Estimates, from a fitted model

# ML-estimated thermal conductivity κ [W/m·K]; ML-estimated bulk modulus [gigapascals]
Si2AgAs3: 2.5 75
NbCoP: 11 219
Na2Cu2Sb3: 10 34.5
La2GaBr9 (lanthanum gallium bromide): 0.60 24.4
CeCoSn intermetallic: 2.5 77
Ba0.49Sr0.51F2 (barium strontium fluoride): 3.6 60
Pd3Sn2Te6 (palladium tin telluride) [P-31c, trigonal]: 6.8 49.8
Fe2SiO5 [Pnnm, orthorhombic]: 6.1 152
GdCo0.75Cu0.25O2.968 (gadolinium cobalt copper oxide): 4.2 172
Sr0.88Ge0.12S: 1.9 55
AlSiTe3: 1.2 32.1
BeSiAs2: 63 87
OSbSe2Sm: 1.5 62
LiCoS2 (lithium cobalt sulfide): 5.6 66
Sr1.99Eu0.01Nb2O7 (strontium europium niobium oxide): 1.4 111
Rb4S3 (rubidium sulfide): 0.8 18.1
LaInSeO6 [P-31c, trigonal]: 4.3 132
Rb2HgSe2: 0.69 17.8
CsCeCdS3: 1.0 28.1
GdIn3Si3O12: 3.0 166
Sc0.29Yb1.71Pt2O7: 5.1 205
BaBe2BSe3F3: 1.7 35.7
Sc0.2In0.8N (scandium indium nitride): 18 136
Co(InTe2)2: 1.7 30.6
Eu4Zn3Cr6Se18 (europium zinc chromium selenide): 1.3 70
LiY0.8Er0.2F4 (lithium yttrium erbium fluoride) [I41/a, tetragonal]: 4.6 81
Ca2YbBi2 [P-3m1]: 1.7 37.9
Zn4.86Ho0.14P3O12F: 2.0 95
H7PN4: 2.2 18.0
LaPt3F15 (lanthanum platinum fluoride): 1.4 28.8
CuSbOCl2: 0.9 33.2
AlFe2B: 14 192